Machine-learning estimates, not calculations

crystal	theory	remark	interfacial work of separation [J/m²]
Ta₅N₆ (0001) on an AlN (101̄0) substrate	ML-predicted r²SCAN+rVV10	this method failed a lab check: work of separation	2.5
P-6m2 MoP(10-11) on P63/mmc Tb(10-11)	ML-predicted r²SCAN+rVV10	-	3.45
I4/mmm Ba3In2O6(001) on R-3m CuRhO2(10-11)	ML-predicted r²SCAN+rVV10	-	0.83
RuB₂ (110) on a B₆As (011̄2) substrate	ML-predicted r²SCAN+rVV10	this method failed a lab check: work of separation	3.37
TiGa₃ (112) on a K (110) substrate	ML-predicted r²SCAN+rVV10	-	0.88
Na (110) in contact with MgF₂ (110)	ML-predicted r²SCAN+rVV10	this method failed a lab check: a work of adhesion's change between two substrates	0.5
Ti₅Si₃ (101̄0) on a Cs₂TeCl₆ (110) substrate	ML-predicted r²SCAN+rVV10	this method failed a lab check: work of separation	2.74
LiF (100) on a ZnAl₂O₄ (100) substrate	ML-predicted r²SCAN+rVV10	-	0.75